Sc4Nb2Os3Rh3 in Cmm2
functional: ML-DFT (r2SCAN)
modulus of rigidity: 83 GPa

tetragonal In2AgSbSe2 in #119, substitutional Th impurity at the In site
functional: ML-hybrid DFT (HSE06)
remark: further charges may be stable
acceptor ionization energy (1-/0): 0.66 eV

CdBeSe2 in P-4m2
functional: ML-DFT (r2SCAN)
remark: without LO-TO splitting
top zone-centre optical mode: 482 cm^-1

glassy SiSrOxNy (Si:Sr = 81:19, O:N = 57:43)
functional: ML-r2SCAN+rVV10
remark: a learned potential made the glass
mass per unit volume: 3.08 g cm⁻³